Machine-learning estimates, not calculations

ML-HSE06 gives Cd substituting for Si next to an extra, interstitial Cr atom in β-Si3N4 an equilibrium binding energy at the valence band's top of 2.19 eV.

surrogate HSE06 predicts that the N_C-Sb_Si pair in 4H-SiC has a binding energy (positive if they attract) (N_C(+1) + Sb_Si(+1) + 2 e⁻ → N_C–Sb_Si(0)) of 1.23 eV.

ML-estimated HSE06 predicts that Si in place of one O atom next to a Fe atom at an interstitial site in α-Al2O3 has a binding energy for E_F pinned at the conduction band's bottom of 0.98 eV.

surrogate HSE06 predicts that Al substituting for Hf next to an O interstitial in monoclinic HfO2 (P21/c) has a charge-conserving binding energy for Al_Hf(-1) + O_i(0) → Al_Hf–O_i(-1) of 0.63 eV.

estimated HSE06 gives Ca substituting for B paired with a Li atom at an interstitial site in cubic BAs a binding energy of the pair in charge state 0 of 1 eV.

estimated HSE06 predicts that a nearest-neighbor pair of strontium replacing a hafnium atom and oxygen replacing a zirconium atom in HfZrO4 (Pc) (an ordered alloy) has a complex binding energy for total charge -6 of -0.05 eV.

ML-HSE06 predicts that Se substituting for O and Na at an interstitial site side by side in bixbyite In2O3 has a fixed-charge binding energy (q = +5) of -1.08 eV.

ML-HSE06 predicts that a nearest-neighbor pair of Ge at a Si site and substitutional Ag on the Si sublattice in silicon has a binding energy of the neutral pair of 0.11 eV.

ML-HSE06 predicts that the Cu_Ga-W_Ga complex in zinc-blende GaAs has a binding energy (positive if they attract) (Fermi level at mid-gap) of 0.81 eV.

surrogate HSE06 predicts that the Ti_Ga-K_i complex in α-GaN has a reaction energy gain for Ti_Ga(0) + K_i(+1) → Ti_Ga–K_i(+1) of 0.21 eV.

surrogate HSE06 gives the B_C-Ga_C complex in diamond (C) a binding energy of the complex formed via B_C(-1) + Ga_C(+1) + h⁺ → B_C–Ga_C(+1) of 2.49 eV.

ML-estimated HSE06 predicts that a nearest-neighbor pair of a Co_i interstitial and substitutional silicon on the indium sublattice in crystalline InGaZnO4, with Ga and Zn ordered in rows has a binding energy of the +4 complex of -0.47 eV.

estimated HSE06 gives a vacant In site paired with the Ti-on-In substitution at nearest-neighbour distance in zinc-blende InP a neutral binding energy of 0.96 eV.

ML-estimated HSE06 gives a nearest-neighbor pair of a fluorine interstitial and a lithium atom occupying a gallium site in β-Ga2O3 a binding energy with the Fermi level at the host's own trapped hole's level of 1.23 eV.

ML-HSE06 predicts that a nearest-neighbor pair of a N_i interstitial and Te at an O site in rutile SnO2 (P42/mnm) has a complex binding energy for total charge +3 of 0.4 eV.

ML-HSE06 gives P at a Si site next to Y in place of one Si atom in hafnon (HfSiO4) a pair binding energy at total charge -4 of -0.42 eV.